| Formula | Symmetry | Functional | Refractive index at 589 nm |
|---|---|---|---|
| Bi2Te3 | #62 | an ML model of an independent-particle absorption spectrum (r2SCAN, shifted to HSE06's gap) | 5.7 |
| K2InScS4 | #10 | ML-r2SCAN shifted to the HSE06 gap + spin-orbit coupling | 2.5 |
| Ca2HfH8 | Imm2 | ML-r2SCAN shifted to the HSE06 gap | 2.3 |
| Cu2Be2GeO5 | #1 | ML-r2SCAN shifted to the HSE06 gap | 2.1 |
| Sr4SbPd4F11 | #4 | ML-r2SCAN shifted to the HSE06 gap | 2.6 |
| LaCdZnTaN4 | #1 | an ML model of an independent-particle absorption spectrum (r2SCAN, shifted to HSE06's gap) | 2.6 |
| BeAl3CdInTe4O4 | #2 | ML-r2SCAN+rVV10 shifted to the HSE06 gap | 2.7 |
| KRbLi2SeS | Pbcm | ML-r2SCAN+rVV10 shifted to the HSE06 gap | 2.0 |
| C10H18P2O3 | P21 | ML-r2SCAN+rVV10 shifted to the HSE06 gap | 1.7 |
| CuBe3O4 | #87 | ML-r2SCAN shifted to the HSE06 gap | 1.9 |
| Ca2Ge | #225 | ML-r2SCAN shifted to the HSE06 gap | 4.0 |
| KSbSeS | R3m | ML-r2SCAN shifted to the HSE06 gap | 3.7 |